{"formula": "Rb7Fe4F15 (rubidium iron fluoride)", "sg": "P2_1/c, no. 14", "xc": "ML-r2SCAN+U", "mean-field ordering temperature [K]": 68}
{"formula": "Al3Zn2Co3O2", "sg": "P-1", "xc": "ML-DFT-r2SCAN", "plasma frequency along the direction where it is highest [eV]": 2.44}
{"formula": "Ba6Ca3Mn2O15 (barium calcium manganese oxide)", "sg": "R3, no. 146", "case": "at 300 K", "xc": "ML-r2SCAN+U", "constant-volume heat capacity [MJ/(m³ K)]": 2.27}
{"formula": "NbSBr3", "sg": "P2/c, no. 13", "xc": "ML-r2SCAN+rVV10 shifted to the HSE06 gap", "double refraction at long wavelengths": 0.198}
{"formula": "amorphous Si47Nb31Ge22 oxide", "xc": "ML-r2SCAN+rVV10", "remark": "a learned potential made the glass", "average number of nearest neighbors per cation": 4.37}
{"formula": "NaIn4AlTe8", "sg": "P-42m", "xc": "ML-r2SCAN+rVV10 and r2SCAN", "maximum thickness-mode electromechanical coupling coefficient k_t² [%]": 0.58}
{"formula": "Mg3Sc5In12Co24", "sg": "Pmn21", "xc": "ML-DFT-r2SCAN", "longitudinal speed of sound [km s⁻¹]": 4.82}
{"formula": "Hf2ScCr2 intermetallic", "sg": "Pmmn, no. 59", "xc": "ML-DFT-r2SCAN", "ratio of bulk to shear moduli (K/G)": 1.74}